Surrogate-model predictions

Crystal	Space group	Case	Method	Result
ferroelectric orthorhombic HfO2	-	Ca_{Hf}-Lu_{Hf}	surrogate HSE06 hybrid DFT	complex binding energy ((Ca_{Hf}–Lu_{Hf}) (q = 0) from Ca_{Hf} (q = 0) + Lu_{Hf} (q = 0), positive means attraction) 0.66 eV
α-quartz SiO2	P3221	Be_{Si}-Ge_{Si}	estimated HSE06 hybrid DFT	complex binding energy ((Be_{Si}–Ge_{Si}) (q = -2) from Be_{Si} (q = -2) + Ge_{Si} (q = 0), positive means attraction) 0.14 eV
4H-SiC	P63mc	vacancy of Si next to interstitial Cr	ML-predicted HSE06 hybrid DFT	complex binding energy (neutral defects, positive means attraction) 5.35 eV
beta-Ga2O3	C2/m	In_{Ga}-Mo_{Ga}	estimated HSE06 hybrid DFT	complex binding energy (n-type limit, EF = Ec, positive means attraction) 0 eV
monoclinic ZrO2	P21/c	Ta_{Zr}-Cl_{i}	ML-HSE06 hybrid DFT	complex binding energy ((Ta_{Zr}–Cl_{i}) (q = 0) from Ta_{Zr} (q = +1) + Cl_{i} (q = -1), positive means attraction) 0.4 eV
alpha-Ge	-	Ag_{Ge}-Cu_{i}	ML-predicted HSE06 hybrid DFT	complex binding energy ((Ag_{Ge}–Cu_{i}) (q = -1) from Ag_{Ge} (q = -2) + Cu_{i} (q = +1), positive means attraction) 0.86 eV
wurtzite AlN	P63mc	Li_{Al}-Sn_{Al}	ML-estimated HSE06 hybrid DFT	complex binding energy (n-type limit, EF = Ec, positive means attraction) -0.57 eV